Task: estimate the ML-r2SCAN+U result for Zr2SnRuO8 (zirconium tin ruthenium oxide) (Cmmm).
Answer: hole mass 3.6 m_e

Q: What does ML-r2SCAN+U give for SnV3MnZr3O18 (P42/m)?
A: The hole mass is 8.7 m_e.